About these data: all values are estimated by a machine-learned model of the named method and are neither calculated nor measured. Some random noise has been added.

The ML-predicted r²SCAN data give the interfacial segregation energy for Bi substituting for Si at the Mg/Si(100) interface (remark: an idealized interface) as -1.5 eV.
Density functional theory with ML-predicted r²SCAN puts the segregation energy (final minus initial energy as the dopant leaves the semiconductor interior for the best interface site) for the Na interstitial where YGe meets Ge(100) (remark: an idealized interface) at -1.40 eV.
Estimated best-site segregation energy for the NbC (rock salt)/Si(100) heterointerface hosting one Pt atom in an interstitial position (remark: an idealized interface) (ML-predicted r²SCAN): -2.4 eV.
Note on a single O interstitial at the interface between NiB and Si(110) (remark: an idealized interface): interfacial dopant segregation energy with ML-predicted r²SCAN is -0.97 eV.
For the H interstitial at the plane of contact between alpha-FeSi$_2$ and Si(100) (remark: an idealized interface), ML-predicted r²SCAN gives the bulk-to-interface segregation energy as -1.98 eV.
For the bulk-to-interface transfer energy (dopant energy at the best interface site minus that in the semiconductor) for an interface between PdGa$_5$ (relaxed from COD 1522867) and Si(100) containing an extra Pt atom between lattice sites (remark: an idealized interface), the ML-predicted r²SCAN value is about -2.9 eV.
Estimated segregation energy (negative when the best interface site is more stable than a site inside the semiconductor) for a single Zr interstitial located at the Si(111)/Cu boundary (remark: an idealized interface) (ML-predicted r²SCAN): about -1.18 eV.
